Machine-learned estimates follow: all values approximate what the named method would give, and none is a calculation or measurement. Some random noise has been added.

Evaluating the relaxed interfacial work of separation for an overlayer of Pt(001) on Hf-ended SrHfO3(010) (orthorhombic perovskite structure) with H at 0.78 monolayer coverage at the buried interface (remark: this method failed a lab check: a work of adhesion's change between two substrates) with surrogate r2SCAN+rVV10 gives about 0.9 J/m2.
Turning to the Ag(111)/corundum-type Al2O3(0001) junction incorporating F at a coverage of 0.16 ML (remark: not checked against measurements), the surrogate r2SCAN relaxed adhesion energy (work per area to split the interface, minimized over which surface keeps the impurity) amounts to 0.6 J/m².
In the case of Au(111) on TaSi2(11-21) (C40 structure) with Ti impurities at 1.0e15 cm⁻² where the two meet (remark: this method has passed no lab check, and failed one on pairs that react), the relaxed interfacial work of separation from surrogate r2SCAN+rVV10 is 4.2 J/m².
The surrogate r2SCAN value of the film-substrate work of separation (including relaxation, with the impurity remaining on the surface where it is more stable) for rhombohedral oxyfluoride-type YOF(0001) coated with Al3Sc(111), with B at a dose of 8.1e14 cm^-2 at the boundary (remark: not checked against measurements) is about 0.42 J/m².
At the surrogate r2SCAN+rVV10 level, the relaxed separation energy per unit area for Cr(110) in contact with SiO2(101) (α-cristobalite structure) across an interface containing Cr at an areal density of 6.5 nm^-2 (remark: this method failed a lab check: a work of adhesion's change between two substrates) is 0.52 J/m2.
When the Co(0001)-on-β-gallia-type Ga2O3(100) interface carrying an amount of S equivalent to 2/3 ML (remark: not checked against measurements) is treated with surrogate r2SCAN, the work of separation (relaxed, with the impurity staying on whichever surface gives the lower energy) is 0.2 J/m2.
Surrogate r2SCAN predicts the relaxed film-substrate work of separation for an interface holding 9.9e14 H atoms per square centimetre between Re(0001) and monoclinic tungsten trioxide-type WO3(010) (remark: not checked against measurements) to be 0.5 J/m².
Note on rock salt-type HfN(001) covered first with an amount of B equivalent to 0.75 ML and then with NiAl(110) (remark: this method has passed no lab check, and failed one on pairs that react): work of separation (relaxed, with the impurity staying on whichever surface gives the lower energy) with surrogate r2SCAN+rVV10 is about 3.2 J/m2.
If you need the relaxed work of separation (cost per unit area of detaching the film, with the impurity on the more favourable face) for Cr(110) bonded to scheelite-type PbWO4(101) with H at 0.39 monolayer coverage in between (remark: not checked against measurements), surrogate r2SCAN gives 0.50 J/m².
Modelling the Na(110)/B-ended aluminium diboride-type ZrB2(0001) interface after the addition of B at a coverage of 1/2 ML (remark: this method has passed no lab check, and failed one on pairs that react) with surrogate r2SCAN+rVV10, one finds that the separation energy per unit area (after relaxation, impurity kept on the side that minimizes the energy) is 1.67 J/m².
Going by surrogate r2SCAN+rVV10, the relaxed adhesion energy (work per area to split the interface, minimized over which surface keeps the impurity) for Sb(0001) on K2NiF4-type Sr2TiO4(001) with 5.8e14 atoms/cm² of F between them (remark: this method failed a lab check: a work of adhesion's change between two substrates) should be 0.5 J/m2.
[surrogate r2SCAN] The film-substrate work of separation (including relaxation, with the impurity remaining on the surface where it is more stable) for Sn(100) on LiF(001) (rock salt structure) with Cl at a dose of 1.1e15 cm^-2 trapped beneath the film (remark: not checked against measurements) is 0.07 J/m².
Estimated work of separation (relaxed, with the impurity staying on whichever surface gives the lower energy) for lithium niobate-type LiNbO3(11-20) coated with Rh(001), with F at a coverage of 1 ML at the boundary (remark: this method failed a lab check: a work of adhesion's change between two substrates) (surrogate r2SCAN+rVV10): 0.59 J/m².
Here the relaxed film-substrate work of separation for ZrO2(001) (baddeleyite structure) coated with Au(111), with 2.5 C atoms per square nanometre at the boundary (remark: this method failed a lab check: a work of adhesion's change between two substrates) is given by surrogate r2SCAN+rVV10 as about 1.11 J/m².
In surrogate r2SCAN+rVV10, the relaxed adhesion energy (work per area to split the interface, minimized over which surface keeps the impurity) associated with an overlayer of Nb(110) on N-ended ε-Fe2N-type Ta2N(-12-11) with 7.8 atoms of N per square nanometre at the buried interface (remark: this method has passed no lab check, and failed one on pairs that react) is 3.2 J/m2.
At the surrogate r2SCAN+rVV10 level, the relaxed work of separation (impurity left on the energetically preferred surface) for the Pb(001)/molybdenum disilicide-type WSi2(110) interface after the addition of 4.2 C atoms per square nanometre (remark: this method has passed no lab check, and failed one on pairs that react) is 1.3 J/m2.
